Rough figures, taken from calculations and perturbed at random

formula & space group & system & functional & remark & result \\
\hline
monoclinic ZrO2 & P21/c, No. 14 & complex formed by substitutional nitrogen on the oxygen site and substitutional fluorine on the oxygen site & approximate HSE06 & - & binding energy (positive if they attract) (F_O(+1) + N_O(-1) → F_O–N_O(0)) 0.43 eV \\
C-type Y2O3 & - & complex formed by substitutional nitrogen on the oxygen site and substitutional calcium on the yttrium site & approximate HSE06 & the host may rearrange around Ca_Y–N_O(+5); Ca_Y–N_O(+5) may not be converged & transition level above valence band (+5/+3) 0.25 eV \\
sapphire (Al2O3) & - & complex formed by substitutional zinc on the aluminum site and substitutional nitrogen on the oxygen site & approximate HSE06 & - & binding energy (positive if they attract) (N_O(-1) + Zn_Al(-1) → N_O–Zn_Al(-2)) -1.24 eV \\
rhombohedral YOF & - & interstitial titanium diffusion, q = +2, unpaired electrons: 2 & approximate r2SCAN & 1 of the search's elastic bands or relaxations gave no result, which could hide a lower path; r2SCAN's barrier changed by +0.44 eV from the smaller supercell to the larger, so it may not be converged in the cell's size; In r2SCAN the search met a form with two or more host atoms on other elements' sites, 3.8 eV under the path's top & migration barrier (within the (0 0 1) plane) 4.48 eV \\